Machine-learning estimates for real and hypothetical materials (not calculations)

Compound & Symmetry & Case & Functional & Remark & Result \\
\hline
amorphous Si87Al8C5 oxide & - & - & ML-r2SCAN meta-GGA & a learned potential made the glass & static k value 3.9 \\
amorphous Hf0.51Si0.49OxNy (N/(N+O) = 0.1) & - & - & ML-r²SCAN+rVV10 & a learned potential made the glass & density 6.0 g/cc \\
TiN(001)/polar orthorhombic hafnia-type ZrO2(210) interface & - & - & ML-r²SCAN+rVV10 with HSE06 band edges & - & electron injection barrier 1.3 eV \\
CrSb(P2O7)2 & Pna21 & - & ML-r2SCAN meta-GGA & - & estimated VBM–CBM gap 2.6 eV \\
BiAlxSc1−xO3 (x = 0.75)/NaSbO3 heterojunction (substrate: YGaO3(001)) & - & - & an ML model of a dielectric-dependent hybrid + SOC & this method failed a lab check & band offset CBM(second layer) − CBM(first layer) -1.1 eV \\
RbTlSe3 & Cmc21 & - & ML-HSE06 hybrid DFT & - & estimated VBM–CBM gap 1.1 eV \\
KCl(100)/ZnSe(110) junction, fit 2 & - & - & ML-r²SCAN+rVV10 & this method failed a lab check & ideal work of separation 0.2 J m⁻² \\
ordered Cd0.75Mg0.25S & C2, #5 & - & ML-r2SCAN meta-GGA & without LO-TO splitting & highest phonon wavenumber at q = 0 (without LO–TO splitting) 341 1/cm \\
Gd2Y3Bi3O12 & P-1 & - & ML-r²SCANh & without LO-TO splitting & highest phonon wavenumber at q = 0 (without LO–TO splitting) 638 1/cm \\
amorphous As18Ge15S19Sb10Se38 & - & - & ML-r²SCAN+D3 & a learned potential made the glass & E_form -0.1 eV/atom \\
ZrPt2Pd & Fm-3m, #225 & (111) slab & ML-r2SCAN meta-GGA & - & WF 4.7 eV \\
amorphous La2O3-SiO2-SrO (40.8 mol% La2O3 and 15.5 mol% SrO, balance SiO2) & - & - & ML-r2SCAN meta-GGA & a learned potential made the glass & E_form -3.5 eV/atom \\